Surrogate-model predictions

- 3C-SiC, V_C-mediated Re_C diffusion, 1- charge state: ML-predicted HSE06 hybrid DFT migration barrier 4.49 eV